Estimates, from a fitted model

For each compound: ML-estimated Debye temperature θ_D [kelvins]; ML-estimated thermal conductivity [W/(cm K)]
InIrSm: 210 0.12
Cr<sub>3</sub>Cu<sub>2</sub>Gd<sub>3</sub>P<sub>2</sub>S<sub>9</sub>: 310 0.013
B<sub>3</sub>Co<sub>7</sub>: 545 0.23
Bi<sub>2</sub>Cu<sub>2</sub>O<sub>4</sub>Se<sub>2</sub>Sm: 232 0.014
GeScTi: 407 0.14
Co<sub>2</sub>Si<sub>2</sub>Ti: 549 0.33
CeCo11Y: 325 0.15
Ta0.9Hf0.1: 246 0.32
TiCo<sub>0.69</sub>Ni<sub>2.31</sub>: 468 0.11
Al<sub>0.8</sub>Ir<sub>0.2</sub>: 407 0.16
HfRu<sub>2</sub>: 311 0.11
O<sub>12</sub>RbS<sub>2</sub>V<sub>3</sub> (P6<sub>3</sub>, no. 173): 400 0.022
BaNiSe<sub>5</sub>Y<sub>2</sub> (Immm, no. 71): 226 0.010
Cs2FeSO4F3: 229 0.015
BaNi<sub>2</sub>Se<sub>3</sub>: 211 0.016
Fe<sub>0.89</sub>Ni<sub>0.11</sub>: 422 0.56